Surrogate-model predictions

Q: What does surrogate HSE06 give for the Li_i–B_Hf center in monoclinic HfO2 (P21/c, no. 14)?
A: The binding energy of the complex for (B_Hf–Li_i)⁺² from B_Hf⁺¹ + Li_i⁺¹ (> 0 is attractive) is 1.07 eV.

Task: estimate the estimated HSE06 result for the Si_O–Be_Ge center in argutite (GeO2).
Answer: binding energy of the complex for (Be_Ge–Si_O)⁺² from Be_Ge⁻² + Si_O⁺⁴ (> 0 is attractive) 4.9 eV

Task: estimate the estimated HSE06 result for the Y_W–N_S center in 2H-WS2 (P63/mmc, no. 194).
Answer: binding energy of the complex for (N_S–Y_W)⁻¹ from N_S⁰ + Y_W⁻¹ (> 0 is attractive) 0.56 eV

Task: estimate the ML-HSE06 result for the Se_O–Hf_In center in indium gallium zinc oxide (InGaZnO4) (P2/m, no. 10) (chemically ordered alloy).
Answer: binding energy of the complex for E_F at the CBM (> 0 is attractive) -0.08 eV

Task: estimate the surrogate HSE06 result for the Re_Cd–Ag_Cd center in cadmium telluride (CdTe).
Answer: binding energy of the complex for (Ag_Cd–Re_Cd)⁰ from Ag_Cd⁻¹ + Re_Cd⁺¹ (> 0 is attractive) 0.32 eV

Task: estimate the ML-HSE06 result for the N_i–Li_Ga center in gallium nitride (GaN).
Answer: binding energy of the complex for (Li_Ga–N_i)⁺¹ from Li_Ga⁰ + N_i⁺¹ (> 0 is attractive) 3.47 eV

Task: estimate the surrogate HSE06 result for the Cu_i–Sr_Si center in alpha-quartz SiO2 (P3221, no. 154).
Answer: binding energy of the complex for (Sr_Si–Cu_i)⁺¹ from Sr_Si⁰ + Cu_i⁺¹ (> 0 is attractive) 2.77 eV

Task: estimate the surrogate HSE06 result for Al on Mo's site next to a vacancy of S in 2H-MoS2 (P63/mmc).
Answer: binding energy of the complex for (Al_Mo–V_S)⁻³ from Al_Mo⁻² + V_S⁻¹ (> 0 is attractive) 0.14 eV

Task: estimate the ML-predicted HSE06 result for the O_i–Zr_Al center in aluminum arsenide (AlAs).
Answer: binding energy of the complex for neutral defects (> 0 is attractive) 0.37 eV

Task: estimate the ML-predicted HSE06 result for the F_i–Ga_La center in hexagonal La2O3.
Answer: binding energy of the complex for (Ga_La–F_i)⁰ from Ga_La⁰ + F_i⁰ (> 0 is attractive) 0.41 eV

Q: What does estimated HSE06 give for the Ti_Ga–Ta_Ga center in beta-Ga2O3 (C2/m, no. 12)?
A: The binding energy of the complex for (Ta_Ga–Ti_Ga)⁺¹ from Ta_Ga⁺¹ + Ti_Ga⁰ (> 0 is attractive) is 0.14 eV.

Q: What does estimated HSE06 give for the V_Si–Ge_C center in 3C-SiC?
A: The binding energy of the complex for (Ge_C–V_Si)⁺² from Ge_C⁺¹ + V_Si⁺¹ (> 0 is attractive) is 3.17 eV.

Q: What does surrogate HSE06 give for the Si_Zr–O_Zr center in monoclinic ZrO2 (P21/c, no. 14)?
A: The binding energy of the complex for (O_Zr–Si_Zr)⁻⁴ from O_Zr⁻⁴ + Si_Zr⁰ (> 0 is attractive) is 0.93 eV.

Q: What does ML-HSE06 give for Mg on Al's site next to P on Al's site in theta-Al2O3 (C2/m)?
A: The binding energy of the complex for (Mg_Al–P_Al)⁺¹ from Mg_Al⁻¹ + P_Al⁺² (> 0 is attractive) is 1.19 eV.

Q: What does surrogate HSE06 give for Be on Y's site next to a vacancy of O in cubic Y2O3 (Ia-3)?
A: The binding energy of the complex for (Be_Y–V_O)⁻³ from Be_Y⁻² + V_O⁻¹ (> 0 is attractive) is 0.49 eV.

Q: What does ML-HSE06 give for the Ta_In–Sc_In center in bixbyite In2O3 (Ia-3, no. 206)?
A: The binding energy of the complex for E_F at the CBM (> 0 is attractive) is 0.15 eV.

Task: estimate the ML-predicted HSE06 result for the S_O–C_Zn center in zinc oxide (ZnO).
Answer: binding energy of the complex for (C_Zn–S_O)⁰ from C_Zn⁰ + S_O⁰ (> 0 is attractive) 1.13 eV

Task: estimate the ML-HSE06 result for the Y_Si–Al_Si center in sinoite (Si2N2O).
Answer: binding energy of the complex for (Al_Si–Y_Si)⁻¹ from Al_Si⁻¹ + Y_Si⁰ (> 0 is attractive) 0.33 eV

Task: estimate the ML-estimated HSE06 result for the Cl_i–Al_Si center in Si.
Answer: binding energy of the complex for neutral defects (> 0 is attractive) 2.07 eV

Q: What does ML-predicted HSE06 give for the V_N–Se_N center in aluminum nitride (AlN)?
A: The binding energy of the complex for (Se_N–V_N)⁺¹ from Se_N⁺¹ + V_N⁰ (> 0 is attractive) is 0.71 eV.

Task: estimate the ML-estimated HSE06 result for the Li_i–S_C center in diamond (C).
Answer: binding energy of the complex for (S_C–Li_i)⁺¹ from S_C⁰ + Li_i⁺¹ (> 0 is attractive) 1.78 eV

Task: estimate the ML-predicted HSE06 result for the P_Si–H_Ge center in zinc-blende Si0.5Ge0.5 (F-43m, no. 216) (chemically ordered alloy).
Answer: binding energy of the complex for E_F at midgap (> 0 is attractive) 0.58 eV

Task: estimate the surrogate HSE06 result for the N_P–Cu_In center in indium phosphide (InP).
Answer: binding energy of the complex for (Cu_In–N_P)⁻¹ from Cu_In⁻¹ + N_P⁰ (> 0 is attractive) 0.06 eV

Task: estimate the ML-predicted HSE06 result for the Zr_Ca–Zr_Ca center in fluorite CaF2.
Answer: binding energy of the complex for neutral defects (> 0 is attractive) 0.78 eV